{"compound": "graphite/MoSSe monolayer (S side down)", "method": "ML-r2SCAN+rVV10", "unrelaxed work of separation [J/m²]": 0.33}
{"compound": "SrBeSiO4", "space_group": "I-4, tetragonal", "method": "ML-r2SCAN", "predicted band gap [eV]": 5.83}
{"compound": "Y3ZrAlIn3Ag", "space_group": "P-62m, hexagonal", "method": "ML-r2SCAN", "plasma frequency [eV]": 2.35}
{"compound": "Eu7Cu15AuTaO32", "space_group": "P1", "method": "ML-r2SCAN+U", "shear modulus [GPa]": 59}
{"compound": "amorphous Si63Ga37 oxynitride with 23% N", "method": "ML-r2SCAN", "remark": "a learned potential made the glass", "formation energy [eV/atom]": -2.24}
{"compound": "a-ZrO2/crystalline NbTa interface, with 7 O/nm² at the interface", "method": "ML-r2SCAN", "remark": "a learned potential made the glass", "unrelaxed work of separation [J/m²]": 2.77}
{"compound": "KYMnWO6", "space_group": "P21, monoclinic", "system": "(001) facet", "method": "ML-r2SCAN+U+rVV10", "surface energy [J/m²]": 0.72}
{"compound": "V2Ni13", "space_group": "P-1, triclinic", "system": "Vac_{Ni}^{×} center, at the Ni-rich extreme", "method": "ML-r2SCAN", "defect formation energy [eV]": 1.39}